orthorhombic Sb2S3(101)/rhombohedral BaNiF6(11-20) heterojunction / ML-r²SCAN+rVV10 with HSE06 band edges / VBO (Sb2S3 relative to BaNiF6) 3.17 eV
Ta16B15 (space group Cmm2, #35), neutral Vac_B, boron chemical potential at its upper limit / ML-DFT-r2SCAN / defect formation energy 1.79 eV
(101) Mg3Si2 surface (space group I4/mmm, #139) / ML-DFT-r2SCAN / E_vac − E_F 3.41 eV
Sr2ZnS3 (space group Pnma, #62) / ML-DFT-r2SCAN / r2SCAN-BTE orientationally averaged lattice thermal conductivity at 300 K in the isotopically pure limit 2.14 W/(m K)